Estimates, from a fitted model

# ML-estimated E_g [eV]; ML-estimated static dielectric constant
F-43m Al0.96In0.04As0.079Sb0.921: 1.6 12.0
P3121 Ti0.95Ge0.05O2: 3.2 38.8
O<sub>2</sub>Ti<sub>0.99</sub>Zr<sub>0.01</sub>: 3.2 57
K3TlO2: 2.1 9.9
Ti2Cd3F4O5: 3.7 25.8
K<sub>2</sub>Ga<sub>2</sub>SiS<sub>6</sub>: 3.6 8.1
CdTi<sub>2</sub>(PO<sub>5</sub>)<sub>2</sub>: 3.3 12.6
InCuSe<sub>0.56</sub>S<sub>1.44</sub>: 1.3 11.5
Ba<sub>2</sub>Sr<sub>2</sub>B<sub>4</sub>O<sub>10</sub>: 5.4 8.8
Zr<sub>0.8</sub>Sb<sub>0.2</sub>Se<sub>3</sub>: 1.1 15.5
La<sub>0.3</sub>Y<sub>0.7</sub>H<sub>3</sub>: 2.3 19.6
Ni(SnN)2: 0.56 34.2
CoH<sub>9</sub>C<sub>2</sub>Cl<sub>2</sub>O<sub>4</sub>Br: 3.6 4.59
LiCdInO<sub>3</sub>: 3.4 15.8
Ce<sub>2</sub>CoN<sub>2.96</sub>S<sub>0.04</sub>: 0.9 29.8
Ba2Zn0.2Co0.15Yb1.85S5.2: 2.2 15.4
ErZnAs<sub>0.97</sub>Sb<sub>0.03</sub>O: 1.7 23.5
I-42d ScAl<sub>0.3</sub>Ga<sub>0.7</sub>Ag<sub>2</sub>Te<sub>4</sub>: 1.3 11.8
Sr<sub>0.04</sub>Ca<sub>1.96</sub>P<sub>2</sub>O<sub>7</sub>: 7.6 8.4
V<sub>4</sub>SiS<sub>8</sub>: 0.47 12.6
K<sub>9</sub>Ta<sub>3</sub>Ge<sub>2</sub>Se<sub>12</sub>S<sub>4</sub>: 2.1 8.8
Ga<sub>1.9</sub>Al<sub>0.1</sub>TeH<sub>2</sub>SO<sub>9</sub>: 4.6 10.1
Sc<sub>0.51</sub>Al<sub>0.49</sub>N: 3.6 20.2
Sc<sub>1.8</sub>Y<sub>1.2</sub>GaS<sub>6</sub>: 2.3 14.8